Estimated by a model fitted to DFT

| formula | theory | remark | result |
|---|---|---|---|
| Fd-3m ZrMo2(110) on P63/mcm Hf5Ge3(10-10) | surrogate r²SCAN+rVV10 | - | ideal work of separation (W<sub>sep</sub>) 5.4 J m-2 |
| cubic SrTl(100)/cubic beryllium selenide (110) junction | surrogate r²SCAN+rVV10 | this method failed a lab check: work of separation | ideal work of separation (W<sub>sep</sub>) 0.79 J m-2 |
| tungsten(110) on a lanthanum indate (100) (orthorhombic perovskite structure) substrate | surrogate r²SCAN+rVV10 | this method failed a lab check: a work of adhesion's change between two substrates | separation work 2.72 J m-2 |
| tetragonal cadmium diarsenide (100)/rhombohedral SmSI(0001) junction | surrogate r²SCAN+rVV10 | - | ideal work of separation (W<sub>sep</sub>) 0.41 J m-2 |